Machine-learning estimates for materials that may not exist:

Crystal & Space group & System & Method & Remark & Result \\
\hline
GdV2B2 & Fddd & - & ML-DFT-r2SCAN & - & volumetric mass density 6.80 g/cm3 \\
PbNbF6 & P-1 & - & ML-HSE06+D3 & - & predicted smallest valence-to-conduction band separation at the same k-point 2.55 eV \\
Cs7SmSn3Te2Se9 & P21/m & - & ML-r2SCAN and r2SCAN+rVV10 & - & lattice contribution to the static dielectric constant 4.24 \\
UAlGa$_{5}$ & P4/mmm, No. 123 & - & ML-DFT-r2SCAN & - & maximum spin moment within an atomic sphere 2.30 μ_B \\
ZrV$_{6}$Sn$_{6}$ & P6/mmm, No. 191 & - & ML-DFT-r2SCAN & - & ρ × λ (best axis) 27.5 ×10⁻¹⁶ Ω m² \\
YAgSi & Pnma, No. 62 & - & ML-DFT-r2SCAN & - & K 96 GPa \\
TaPt$_{5}$P & P4/mmm, No. 123 & - & ML-DFT-r2SCAN & - & predicted band gap in the presence of spin-orbit coupling 0.00 eV \\
InGaP$_{2}$Se$_{8}$ & P222, No. 16 & - & ML-r2SCAN+rVV10 shifted to the HSE06 gap & - & direct-transition absorption coefficient α(589 nm) 0.0 per μm \\
Sc$_{4}$Zn$_{3}$Mg & R-3m, No. 166 & - & ML-DFT-r2SCAN & - & cohesive energy E$_{c}$ 3.09 eV per atom \\
SrY2S4 & Pnma & La on Sr's site, in the growth that favours it most & ML-r2SCAN with HSE06 band edges & further charges may be stable & formation energy E$_{f}$ of the defect with charge 0 for a Fermi level at the top of the valence band 0.22 eV \\
Zr$_{4}$Zn$_{6}$Ni$_{4}$Rh & P3m1, No. 156 & - & ML-DFT-r2SCAN & - & lowest bulk plasmon energy 14.6 eV \\
Ho$_{5}$Tl$_{3}$ & P6$_{3}$/mcm, No. 193 & - & ML-DFT-r2SCAN & - & SOC-corrected formation energy -0.48 eV per atom \\
RbAg$_{2}$Ca$_{2}$F$_{7}$ & P2$_{1}$/c, No. 14 & - & ML-DFT-r2SCAN & - & energy difference between the first and second conduction bands 1.52 eV \\
CdV$_{2}$F$_{12}$ & P2$_{1}$, No. 4 & - & ML-r2SCAN+U+rVV10 & - & volumetric mass density 3.74 g/cm3 \\
Bi$_{5}$Sb$_{2}$Ir$_{3}$S$_{3}$O$_{2}$ & C2/m, No. 12 & - & ML-DFT-HSE06 & - & predicted band gap in the presence of spin-orbit coupling 0.15 eV \\
Mg$_{2}$UGa$_{8}$Fe$_{6}$Au & C2/m, No. 12 & - & ML-DFT-r2SCAN & - & dip reflectivity R$_{dip}$ 51.8 % \\